Surrogate-model predictions for materials that may not exist (not simulated directly):

ML-G0W0 with spin-orbit coupling gives MoSi₃O₈ (P2/c) an estimated band gap of 3.55 eV.

ML-r²SCAN+U predicts that Sr₅Cr₄MoSe₁₅ (C2/m) has an estimated band gap of 0.00 eV.

ML-r²SCAN+rVV10 predicts that ZrNbO4 (P-421m) (remark: without LO-TO splitting) has a highest Γ-point phonon frequency of 772 cm⁻¹.

ML-HSE06 hybrid DFT predicts that KEu₂ReBi₂O₉ (I4/mmm) has an estimated band gap of 0.00 eV.

ML-r²SCAN+rVV10 predicts that single-layer Bi₂Te₃ in contact with Cr(110) has a Wad (unrelaxed) of 3.39 J/m².

ML-RPBE gives the (10-10) surface of HfSn2S6 (P-31m) an O adsorption energy (RPBE) of 1.53 eV.

ML-r2SCAN meta-GGA predicts that NiRhCu₂(112̄) (C2/m) has a vacuum work function of 4.94 eV.

ML-r2SCAN meta-GGA gives Ca₈Zn₂Cu₁₄Ge₉Au₇ (I4mm) a bulk modulus B0 of 88 GPa.

ML-r2SCAN meta-GGA gives a dilute Ti impurity in elemental tin (Sn) (I4₁/amd) a solution energy E_sol (elemental solute reference) of 0.63 eV.

ML-r²SCAN+rVV10 predicts that a-Zn₀.₇₃Bi₀.₂₇O₁.₁₃₅ (remark: a learned potential made the glass) has an elastic modulus of 63 GPa.

ML-r2SCAN meta-GGA gives a-SiO₂/(Nb,Sn)Ox/a-HfO₂ (Nb:Sn = 75:25 in the interlayer) (remark: a learned potential made the glass; this method failed a lab check; the HfO2 is largely crystalline) a threshold-voltage change (ΔVTH) of -0.217 V.

ML-r2SCAN meta-GGA gives La₂MgSi₂(100) (P4/mbm) a surface energy γ of 1.13 J/m².